Y3Zn3Ge (Imm2); ML-GGA-PBEsol; predicted energy gap: 0.00 eV
Co2PtP6 (P21/c); ML-r2SCAN+rVV10; predicted energy gap: 0.00 eV
SnAgAu2Al2 (P-3m1); ML-r²SCAN; predicted energy gap: 0.00 eV
Cs2NiSn (Cmcm); ML-r²SCAN; predicted energy gap: 0.38 eV
ReSnH3 (Cmm2); ML-r2SCAN+rVV10; predicted energy gap: 0.03 eV
Ac2Pd3Si5 (Ibam); ML-r²SCAN; predicted energy gap: 0.00 eV
Sr2Fe9Cu6Pd2Au9 (P1); ML-r²SCAN; predicted energy gap: 0.00 eV
LaCeMo2O8 (I-4); ML-r2SCAN+U; predicted energy gap: 0.86 eV